{"formula": "AgZn2ScTe4", "sg": "P1", "case": "Li on Zn's site, in the growth that favours it most", "xc": "ML-r2SCAN+rVV10 with HSE06 band edges", "remark": "further charges may be stable", "formation energy with Fermi level in mid gap [eV]": -0.11}